Estimated by a model fitted to DFT

CsF(100) on wurtzite CuI(101̄0) | estimated r2SCAN+rVV10 | separation work: 0.27 J/m2
P63/mmc Sm(0001) on I41/amd NbBO4(100) | estimated r2SCAN+rVV10 (remark: this method failed a lab check: work of separation) | separation work: 3.05 J/m2
ZrS(001) on Y₂C(0001) | estimated r2SCAN+rVV10 | separation work: 1.91 J/m2
Pt(100) on CuS(0001) | estimated r2SCAN+rVV10 | separation work: 2.63 J/m2
hexagonal Co(101̄0) on NbRh₃(110) | estimated r2SCAN+rVV10 | separation work: 5.07 J/m2
P63/mmc Zn(0001) on R-3m Bi2Te2Se(0001) | estimated r2SCAN+rVV10 (remark: this method failed a lab check: work of separation) | separation work: 0.45 J/m2
Sb(0001)/tungsten carbide-structured MoC(101̄0) | estimated r2SCAN+rVV10 (remark: this method has passed no lab check, and failed one on pairs that react) | ideal work of separation (W_sep): 0.99 J/m2
Re(0001)/rock salt-structured NaF(001) | estimated r2SCAN+rVV10 (remark: this method failed a lab check: a work of adhesion's change between two substrates) | ideal work of separation (W_sep): 0.41 J/m2
Pm-3m HfIr3(100) on Fd-3m ZrMo2(110) | estimated r2SCAN+rVV10 | separation work: 5.99 J/m2
YPd₃(110) on SnO₂(100) | estimated r2SCAN+rVV10 (remark: this method failed a lab check: work of separation) | separation work: 2.45 J/m2
Mg(0001)/Ga₂O₃(112̄0) (corundum type) | estimated r2SCAN+rVV10 (remark: this method failed a lab check: a work of adhesion's change between two substrates) | ideal work of separation (W_sep): 2.32 J/m2
BaCeO₃(010) on FeAs₂(101) | estimated r2SCAN+rVV10 | separation work: 1.2 J/m2
WC(101̄0) on BaNbO₃(110) | estimated r2SCAN+rVV10 | separation work: 2.63 J/m2
Fe(110)/B-terminated rhenium diboride-structured ReB₂(0001) | estimated r2SCAN+rVV10 (remark: this method has passed no lab check, and failed one on pairs that react) | ideal work of separation (W_sep): 4.79 J/m2
Ti₂O₃(0001) on Cu(110) | estimated r2SCAN+rVV10 | separation work: 1.99 J/m2
Cmcm NiB(110) on C2/m Al2O3(100) | estimated r2SCAN+rVV10 (remark: this method failed a lab check: work of separation) | separation work: 0.88 J/m2